Surrogate-model predictions

Formula & System & Theory & Association energy for Be_Hf²⁻ + W_Hf¹⁺ ⇌ (Be_Hf-W_Hf)¹⁻ (positive = bound) [eV] \\
\hline
m-hafnium oxide & hafnium-site tungsten adjacent to hafnium-site beryllium & surrogate HSE & 0.8 \\